# Predictions of a model fitted to DFT

Cs2Mn2TiTe4 (P42/mcm)
functional: ML-r2SCAN + spin-orbit coupling
r2SCAN+SOC band gap: 0.6 eV

AuYSe2 (No. 40)
functional: ML-r2SCAN + spin-orbit coupling
r2SCAN+SOC band gap: 1.0 eV

BiSb2Se5 (Pnnm)
functional: ML-r2SCAN + spin-orbit coupling
r2SCAN+SOC band gap: 0.3 eV

WSr2Ba2Se4Br2 (No. 139)
functional: ML-r2SCAN + spin-orbit coupling
r2SCAN+SOC band gap: 0.4 eV

ordered Na1.5Li0.5HfS3 (No. 12)
functional: ML-r2SCAN + spin-orbit coupling
r2SCAN+SOC band gap: 2.3 eV

Sr2CaSnS4 (P2/m)
functional: ML-r2SCAN + spin-orbit coupling
r2SCAN+SOC band gap: 2.1 eV

Rb2AgMgCl5 (Cmc21)
functional: ML-r2SCAN + spin-orbit coupling
r2SCAN+SOC band gap: 3.5 eV

BaNb2O6 (barium metaniobate) (No. 141)
functional: ML-r2SCAN + spin-orbit coupling
r2SCAN+SOC band gap: 2.2 eV